Surrogate-model predictions (not first-principles results)

| Compound | Method | Interface energy [J/m²] |
|---|---|---|
| Er5Si3 on Ge(110) | ML-DFT (r2SCAN) | -0.56 |
| NiSi on top of SiGe(100) | ML-DFT (r2SCAN) | 1.39 |